Crystal & Symmetry & Method & Highest phonon frequency ω$_{max}$ [1/cm] \\
\hline
C$_2$CsLaO$_6$ & C2/c, monoclinic & ML-r2SCAN & 1615 \\